olivine-type Mg2SiSe4, Se-on-Si antisite defect (Se_Si), in the growth environment that most promotes this defect / ML-r²SCAN+rVV10 with HSE06 band edges (remark: further charges may be stable) / ΔH_f (E_F = E_VBM + E_g/2) 1.8 eV
cubic Al3Te4 (space group P-43m) / ML-r²SCAN+rVV10 / K_0 30 GPa
monoclinic Mg3TiO5 (space group C2) / ML-r2SCAN / electron effective mass m* 4 m₀
face-centered cubic zinc, dilute solid solution of zirconium / ML-r2SCAN / solution energy E_sol (elemental solute reference) -0.6 eV
In in Al at 450 K / ML-r2SCAN / Gibbs free energy of grain boundary segregation -0.5 eV
monoclinic (TeF6)(F2) (space group C2/m), (100) face / ML-r²SCAN+rVV10 / surface energy per unit area 0.1 J m-2
amorphous Ga51Ge28Sr21 oxide / ML-r2SCAN (remark: a learned potential made the glass) / static dielectric constant 10
InxAl1−xP (x = 0.75)/AlxGa1−xAs (x = 0.875) interface, pseudomorphic on GaAs(001) / ML-HSE06 + SOC (remark: this method failed a lab check) / VBO (In0.75Al0.25P − Al0.875Ga0.125As) 0.0 eV
orthorhombic BaGa2Se2S2 (space group Cccm) / ML-HSE06 / optical permittivity ε_opt 4.9
amorphous SiO2/HfO2 with an oxide layer of 75% Cs and 25% Eu / ML-r2SCAN (remark: a learned potential made the glass; this method failed a lab check; the HfO2 is largely crystalline) / V_t shift -1.87 V
Rh (110)–ML α-In2Se3 (tetrahedral In down) interface / ML-r²SCAN+rVV10 with HSE06 band edges (remark: this method failed a lab check) / n-type Schottky barrier height 0.3 eV
orthorhombic CoPt2 (space group Cmcm) / ML-r2SCAN / shear modulus G 86 GPa